We used a machine-learned model to estimate what the named method would give for every value below; these are not calculations or measurements. Some random noise has been added.

The surrogate HSE06 value of the binding energy (cost of moving the two defects far apart, all species neutral) for the Al-on-Ge substitution and the O_Ge substitutional defect on neighbouring sites in Ge (Fd-3m) is 1.83 eV.
If you need the work of adhesion (energy per area to part the interface into relaxed surfaces, leaving the impurity where the energy is lower) for Ag(001) on Mo2N(001) (anti-anatase structure) with 9.7e14 atoms/cm² of O trapped beneath the film (remark: this method has passed no lab check, and failed one on pairs that react), surrogate r2SCAN+rVV10 gives 1.3 J/m2.
The surrogate HSE06 result for the pair dissociation energy (energy needed to split the neutral pair into isolated neutral defects) of a single Pd atom replacing Si in the first coordination shell of an interstitial Ru atom in silicon is 2.3 eV.
Next is SiGe, ordered as zinc blende (the real alloy is random) containing Co substituting for Ge and Li at a site normally held by Ge as nearest neighbours, where surrogate HSE06 puts the binding energy (drop in energy from two distant neutral defects to one neutral pair) at 1.0 eV.
Applied to a complex of substitutional Sc on the Si site and Cu occupying one Si site at nearest-neighbour separation in Si (Fd-3m), surrogate HSE06 gives the neutral-pair binding energy (positive when the pair is more stable than its separate neutral parts) as about 1.8 eV.
In this work, the defect-defect binding energy for Sn occupying one Si site in the first coordination shell of the Cr_Si substitutional defect in α-quartz SiO2 (remark: all defects neutral) at the surrogate HSE06 level is 1.05 eV.
For the incremental binding energy (separate cluster and interstitial minus the combined complex, all neutral) of the Cu_i defect added to the dopant-decorated vacancy Zn3V in Ge, surrogate HSE06 yields about 2.07 eV.
Based on surrogate r2SCAN, the interface segregation energy (referenced to the dopant inside the semiconductor, negative if the best interface site attracts it) for Ga substituting for Si sitting between the ErBi film and the Si(111) surface (remark: an idealized interface) is estimated at -0.6 eV.
For the K(110)/WSi2(001) (molybdenum disilicide structure) stack with O at a coverage of 2.50 ML between the layers (remark: this method has passed no lab check, and failed one on pairs that react), we find the surrogate r2SCAN+rVV10 impurity-modified work of separation to be about 2.13 J/m².
We consider Mg at a site normally held by Si at the junction of BeCu and SiGe(001) (remark: an idealized interface), for which the surrogate r2SCAN best-site segregation energy (interface minus semiconductor interior) is about -1.1 eV.
For C at an interstitial site next to a single S atom replacing O in tetragonal SrTiO3, the binding energy (separated minus paired, all defects neutral) at the surrogate HSE06 level of theory is -0.1 eV.
Surrogate r2SCAN predicts the bulk-to-interface segregation energy for the P_Ge substitutional defect sitting between the Hf5Si3 film and the Ge(110) surface (remark: an idealized interface) to be -1.6 eV.
